Approximate values from a learned model for real and hypothetical materials.

[ML-r2SCAN] La2Fe2AgGe4Pd5 [P-4m2]: permittivity at 633 nm (ε2) = 15.7
[ML-r2SCAN] rhombohedral YU2Ni9 [R-3m]: permittivity at 633 nm (ε2) = 30.2
[ML-r2SCAN] orthorhombic Sc8CoAl3 [Amm2]: permittivity at 633 nm (ε2) = 17.3
[ML-r2SCAN] trigonal LaNdTi6Sn4N4 [P3m1]: permittivity at 633 nm (ε2) = 17.1
[ML-r2SCAN] orthorhombic Ba4PdBi3 [Pmm2]: permittivity at 633 nm (ε2) = 10.6
[ML-r2SCAN] cubic AlFe16Si3Au6 [P-43m]: permittivity at 633 nm (ε2) = 20.5
[ML-r2SCAN] rhombohedral CuIn2SbO6 [R3]: permittivity at 633 nm (ε2) = 1.4
[ML-r²SCAN+rVV10] Se2SnBi [Pmmn]: permittivity at 633 nm (ε2) = 22.9
[ML-r2SCAN] rhombohedral BaSi3 [R-3m]: permittivity at 633 nm (ε2) = 13.6
[ML-r2SCAN] rhombohedral BaTiMo6S9 [R-3]: permittivity at 633 nm (ε2) = 12.1
[ML-r2SCAN] cubic MgNiIrSn [F-43m]: permittivity at 633 nm (ε2) = 12.4
[ML-r2SCAN] rhombohedral AlZn2CrGa8Cu2 [R3m]: permittivity at 633 nm (ε2) = 35.5
[ML-r2SCAN] trigonal SrYCa2Ga2 [P-3m1]: permittivity at 633 nm (ε2) = 15.4
[ML-r2SCAN] Nb5Ti [Cmmm]: permittivity at 633 nm (ε2) = 18.1
[ML-r2SCAN] HoRuB2 [Pnma]: permittivity at 633 nm (ε2) = 22.0
[ML-r2SCAN] tetragonal InTa2Ir9 [P4/mmm]: permittivity at 633 nm (ε2) = 28.7
[ML-r2SCAN] Ge2Ga5 [C2/m]: permittivity at 633 nm (ε2) = 37.3
[ML-r2SCAN] orthorhombic TaZn4Ni2SbPt4 [Cmmm]: permittivity at 633 nm (ε2) = 24.7
[ML-r2SCAN] tetragonal CaRh4Si2 [P42/mnm]: permittivity at 633 nm (ε2) = 27.0
[ML-r2SCAN] Hf6ZnGa5 [Immm]: permittivity at 633 nm (ε2) = 16.8
[ML-r2SCAN] tetragonal Ge2NbC2 [P42/mnm]: permittivity at 633 nm (ε2) = 15.6
[ML-r²SCAN+rVV10] monoclinic DyTeSe3 [C2/c]: permittivity at 633 nm (ε2) = 8.5
[ML-r2SCAN] orthorhombic AgAu2Pd5 [Cmm2]: permittivity at 633 nm (ε2) = 16.7
[ML-r2SCAN] Ti2Al4NiPd [I212121]: permittivity at 633 nm (ε2) = 19.6